Calculated results with some random noise added

With approximate HSE06, we obtain for Ta substituting for W in the first coordination shell of C on the S sublattice in bulk 2H-WS2 a binding energy, neutral complex from neutral partners of 0 eV. With approximate HSE06, we obtain for the F-on-O substitution as a nearest neighbour of the Al-on-Si substitution in HfSiO4 (space group I41/amd) (remark: Al_Si–F_O(-2) has rearranged away from the named sites; the host may rearrange around Al_Si–F_O(-2); the host may rearrange around F_O(-1)) a binding energy (positive if they attract) (Al_Si(-1) + F_O(-1) → Al_Si–F_O(-2)) of -0.77 eV. With approximate HSE06, we obtain for one Ta atom in place of a host Hf atom next to a single Sn atom replacing Hf in monoclinic HfO2 (remark: some electrons of Sn_Hf–Ta_Hf(-2) may be the host's own) a reaction energy gain for Sn_Hf(-2) + Ta_Hf(0) → Sn_Hf–Ta_Hf(-2) of 0.26 eV. With approximate HSE06, we obtain for the Ge_La-V_La pair in hexagonal La2O3 (space group P-3m1) (remark: the host may rearrange around Ge_La–v_La(-4); Ge_La–v_La(-4) may not be converged; Ge_La–v_La can rearrange into a lower defect) an energy gain upon Ge_La(-1) + v_La(-3) → Ge_La–v_La(-4) of -0.21 eV. Calculations on a complex of N at a site normally held by O and the Si-on-Al substitution at nearest-neighbour separation in rhombohedral perovskite LaAlO3 with approximate HSE06 yield an association energy for N_O(-1) + Si_Al(+1) → N_O–Si_Al(0) of 0.61 eV. Calculations on Be on the Ga site paired with the Ga vacancy in zinc-blende GaAs with approximate HSE06 (remark: Be_Ga–v_Ga can rearrange into a lower defect; v_Ga can rearrange into a lower defect) yield a binding energy (positive if they attract) (Be_Ga(-1) + v_Ga(-2) → Be_Ga–v_Ga(-3)) of -0.18 eV. With approximate HSE06, we obtain for the Al_Si-Mg_Si pair in β-Si3N4 a binding energy of the neutral pair of 0.43 eV. With approximate HSE06, we obtain for the first-neighbour pair formed by the Ca_Al substitutional defect and one B atom in place of a host Al atom in wurtzite AlN a charge-conserving binding energy for B_Al(0) + Ca_Al(0) → B_Al–Ca_Al(0) of 0.27 eV.